Machine-learning estimates, not calculations

* wurtzite AlN in P63mc, 1NN complex of Zn substituting for Al with N occupying one Al site: estimated HSE06 (remark: shallow levels aren't counted) +2/+1 charge-state transition energy above the VBM 0.01 eV
* zinc-blende GaAs in F-43m, Sc_Ga substitutional defect as a nearest neighbour of Al on the Ga sublattice: estimated HSE06 binding energy for E_F pinned at mid-gap -0.01 eV
* alpha-Al2O3 in R-3c, single Ga atom replacing Al next to a single C interstitial: estimated HSE06 (remark: shallow levels aren't counted) energy of the -2/-3 transition above the valence band top 7.72 eV
* Sc2O3 in Ia-3, migration of interstitial N, bixbyite, charge +1: ML-r2SCAN migration enthalpy 1.51 eV
* α-quartz SiO2, Li_Si-Mg_Si complex: surrogate HSE06 binding energy of the complex formed via Li_Si(-3) + Mg_Si(-2) → Li_Si–Mg_Si(-5) -3.21 eV
* o-HfO2 in Pca21, Cr_i-F_i complex: estimated HSE06 binding energy (positive if they attract) (Cr_i(+1) + F_i(-1) → Cr_i–F_i(0)) 0.44 eV
* β-Si3N4 in P63/m, Ag substituting for Si next to a vacancy left by a missing N atom: ML-predicted HSE06 pair binding energy (Ag_Si(-3) + v_N(0) → Ag_Si–v_N(-3)) 2.54 eV
* 4H-SiC in P6₃mc, substitutional Al impurity at the C site next to interstitial vanadium: ML-HSE06 hybrid DFT binding energy of the complex (energy released on pairing) for Al_{C} (q = -1) + vanadiumᵢ (q = +1) ⇌ (Al_{C}–vanadiumᵢ) (q = 0) 1.32 eV
* diamond cubic Si in Fd-3m, Au substituting for Si with interstitial N as its nearest neighbour: ML-predicted HSE06 (remark: shallow levels aren't counted) transition level for +1/0 relative to the VBM 0.13 eV
* rutile SnO2 in P42/mnm, cobalt atom at an interstitial site paired with a manganese interstitial: ML-estimated HSE06 binding energy (positive if they attract) (Co_i(+1) + Mn_i(0) + e⁻ → Co_i–Mn_i(0)) 0.58 eV
* GeO2 in P3121, migration of interstitial Cr, α-quartz, charge 0: ML-estimated r2SCAN migration barrier 1.08 eV
* crystalline InGaZnO4, with Ga and Zn ordered in rows, interstitial Lu in the +3 charge state: surrogate r2SCAN energy barrier for diffusion (excluding formation) 1.52 eV
* orthorhombic Si2N2O, complex of substitutional fluorine on the oxygen sublattice and tin replacing a silicon atom: estimated HSE06 binding energy (positive if they attract) (F_O(-1) + Sn_Si(-2) → F_O–Sn_Si(-3)) 0.16 eV
* monoclinic Ga2O3, complex of a single Y atom replacing Ga and a vacancy on the Ga sublattice at nearest-neighbour separation: ML-predicted HSE06 binding energy for all-neutral constituents 0.61 eV
* zinc-blende ZnS, Zr on interstitial sites in the +2 charge state: estimated r2SCAN hopping barrier for long-range diffusion 1.35 eV
* sphalerite ZnSe, C substituting for Se next to a C atom occupying a Se site: surrogate HSE06 (remark: shallow levels aren't counted) location of ε(0/-2) above the valence band edge 1.28 eV